Rough figures, taken from calculations and perturbed at random.

The approximate HSE06 number for the trap level Et − Ev (2+/+) of a native O interstitial adjacent to a native O interstitial in bixbyite diindium trioxide (Ia-3, No. 206) is 0.72 eV.
Approximate HSE06 puts the trap level Et − Ev (3+/2+) for Si on In's site next to Ti on In's site in bixbyite In2O3 (Ia-3) at 0.55 eV.
The entry for As at the N position adjacent to a native Ga interstitial in α-gallium mononitride records the approximate HSE06 trap level Et − Ev (3+/+) as about 2.07 eV.
For F at the O position adjacent to N at the O position in rhombohedral lanthanum aluminium oxide (remark: the host may rearrange around F_O–N_O(+2)), the approximate HSE06 trap level Et − Ev (2+/+) is 1.15 eV.
The short answer is that the approximate r2SCAN trap level Et − Ev (−/2−) for Al on Si's site next to N on O's site in Si2N2O (Cmc21) is about 3.00 eV.
The predicted trap level Et − Ev (+/0) for Fe at the Ga position adjacent to In at the Ga position in beta-gallium sesquioxide, using approximate r2SCAN, is 0.44 eV.
